Estimated by a model fitted to DFT

estimated r2SCAN+rVV10 run on cubic TlBr(110)/orthorhombic SiS2(100) finished: work of separation = 0.16 J/m²
estimated r2SCAN+rVV10 run on Pm-3m BaMoO3(110) on Fm-3m TaC(100) finished: work of separation = 1.16 J/m²
estimated r2SCAN+rVV10 run on SiC(110) [F-43m]/rhombohedral NdAlO3(11-20) finished: work of separation = 3.01 J/m²
estimated r2SCAN+rVV10 run on trigonal BaMg2P2(0001)/cubic Cs2PtCl6(111) finished: work of separation = 0.66 J/m²
estimated r2SCAN+rVV10 run on P212121 BaSiO3(001) on Fm-3m SrSe(100) finished: work of separation = 0.79 J/m²
estimated r2SCAN+rVV10 run on P63/mmc Cd(0001) on P63/mmc La(0001) finished: work of separation = 1.73 J/m²
estimated r2SCAN+rVV10 run on bcc Nb(110)/orthorhombic RuGa2(001) (remark: this method failed a lab check: work of separation) finished: work of separation = 4.17 J/m²
estimated r2SCAN+rVV10 run on cubic V3Si(110)/cubic ScS(100) finished: work of separation = 2.2 J/m²
estimated r2SCAN+rVV10 run on cubic NaBr(110)/perovskite LaLuO3(100) finished: work of separation = 0.95 J/m²
estimated r2SCAN+rVV10 run on cubic Laves phase YNi2(110)/rhombohedral GeTe(11-20) (remark: this method failed a lab check: work of separation) finished: work of separation = 2.49 J/m²
estimated r2SCAN+rVV10 run on R-3m RbDyO2(10-14) on C2/c Ba2ZnO3(001) finished: work of separation = 0.84 J/m²
estimated r2SCAN+rVV10 run on P4/nmm ZrSiS(001) on Fm-3m ErAs(100) finished: work of separation = 0.71 J/m²
estimated r2SCAN+rVV10 run on rhombohedral CuInO2(01-12)/orthorhombic SrZnO2(001) finished: work of separation = 2.38 J/m²
estimated r2SCAN+rVV10 run on TiO2(110) [P42/mnm]/tetragonal Ba2HfS4(110) finished: work of separation = 0.97 J/m²
estimated r2SCAN+rVV10 run on hexagonal CuAlO2(10-10)/monoclinic HgCdO2(11-1) finished: work of separation = 0.78 J/m²
estimated r2SCAN+rVV10 run on La(111) on LiTaO3(11−20) (lithium niobate structure) (remark: this method failed a lab check: a work of adhesion's change between two substrates) finished: work of separation = 1.8 J/m²
estimated r2SCAN+rVV10 run on CuPd(110)/olivine-structured BeAl2O4(101) interface (remark: this method failed a lab check: a work of adhesion's change between two substrates) finished: work of separation = 1.26 J/m²
estimated r2SCAN+rVV10 run on cubic ScPd3(111)/rhombohedral SrNiF6(11-20) (remark: this method failed a lab check: work of separation) finished: work of separation = 3 J/m²
estimated r2SCAN+rVV10 run on P6/mmm HfB2(10-11) on P63/mcm Nb5N6(0001) finished: work of separation = 2.73 J/m²
estimated r2SCAN+rVV10 run on cubic Yb(110)/trigonal CaCd2Sb2(01-11) (remark: this method failed a lab check: work of separation) finished: work of separation = 1.66 J/m²
estimated r2SCAN+rVV10 run on monoclinic NbAs2(20-1)/cubic V3Sn(110) finished: work of separation = 3.94 J/m²
estimated r2SCAN+rVV10 run on cubic NbC(100)/PbFCl-type NdOCl(001) (remark: this method failed a lab check: work of separation) finished: work of separation = 0.39 J/m²
estimated r2SCAN+rVV10 run on cubic ZrC(100)/orthorhombic La3TaO7(110) (remark: this method failed a lab check: work of separation) finished: work of separation = 1.25 J/m²
estimated r2SCAN+rVV10 run on bcc Na(110)/tetragonal FeNi(001) finished: work of separation = 1.21 J/m²